Surrogate-model predictions

When a complex of Nb on the Ga sublattice and interstitial C at nearest-neighbour separation in wurtzite GaN is calculated with ML-predicted HSE06 (remark: shallow levels aren't counted), the ε(+3/+2) measured down from the conduction band edge is 2.86 eV.
When the B_C substitutional defect immediately neighbouring an interstitial F atom in cubic diamond (C) is calculated with estimated HSE06 (remark: shallow levels aren't counted), the -1/-2 transition level relative to the CBM (downward) is 3.62 eV.
We ran ML-HSE06 on the first-neighbour pair formed by the Mn interstitial and Mo substituting for Hf in HfO2 [Pca21] (remark: shallow levels aren't counted) and found that its CBM-referenced depth of ε(-4/-5) is 0.37 eV.
We ran estimated HSE06 on the La_Ga-H_i complex in zinc-blende GaAs (remark: shallow levels aren't counted) and found that its depth of the +1/-1 level below the CBM is 0.41 eV.
When the Ti-on-Zr substitution in the first coordination shell of the La_Zr substitutional defect in HfZrO4 [Pc] (an ordered alloy) is calculated with surrogate HSE06 (remark: shallow levels aren't counted), the distance of the -2/-3 level below the conduction band is 0.27 eV.
When the 1NN complex of Cl substituting for O with one In atom in place of a host La atom in A-type La2O3 is calculated with surrogate HSE06 (remark: shallow levels aren't counted), the +1/-1 transition level relative to the CBM (downward) is 0.71 eV.
When a complex of a Ta_Al substitution and an extra, interstitial Li atom in theta-Al2O3 is calculated with surrogate HSE06 (remark: shallow levels aren't counted), the depth of the 0/-1 level below the CBM is 0.85 eV.
We ran ML-estimated HSE06 on Ag substituting for Mo paired with an extra F atom between lattice sites at nearest-neighbour distance in bulk 2H-MoS2 (remark: shallow levels aren't counted) and found that its 0/-1 level below the conduction band minimum is 1.31 eV.
We ran ML-predicted HSE06 on a single Al atom replacing Si and the O_i defect side by side in alpha-quartz SiO2 [P3221] (remark: shallow levels aren't counted) and found that its CBM-referenced depth of ε(+1/0) is 6.63 eV.
We ran surrogate HSE06 on the Li_Sc-Y_Sc pair in cubic Sc2O3 [Ia-3] (remark: shallow levels aren't counted) and found that its transition level below conduction band (+1/0) is 4.97 eV.
We ran ML-HSE06 on a complex of Al on the W sublattice and Ti substituting for W at nearest-neighbour separation in bulk 2H-WSe2 (remark: shallow levels aren't counted) and found that its transition level below conduction band (0/-1) is 1.2 eV.
When Pt occupying one Si site paired with an interstitial Cl atom at nearest-neighbour distance in silicon is calculated with ML-estimated HSE06 (remark: shallow levels aren't counted), the energy of the 0/-1 transition below the conduction band bottom is 0.21 eV.
We ran ML-estimated HSE06 on the nearest-neighbour pair of Mg on the Sn sublattice and one Mg atom in place of a host Sn atom in cassiterite (SnO2) (remark: shallow levels aren't counted) and found that its -2/-3 transition level relative to the CBM (downward) is 0.66 eV.
We ran ML-estimated HSE06 on F substituting for C next to Hf in place of one Si atom in 4H-SiC (remark: shallow levels aren't counted) and found that its transition level below conduction band (+3/+1) is 2.2 eV.